# Values estimated by a neural network for known or invented materials (not first-principles results)

Formula; Symmetry; Theory; Result
Ba5Zn4In; R-3; ML-r²SCAN; ρλ along the worst axis 29.2 ×10⁻¹⁶ Ω m²
K2Au4In3Sb; P1; ML-r²SCAN; universal anisotropy index A^U 1.13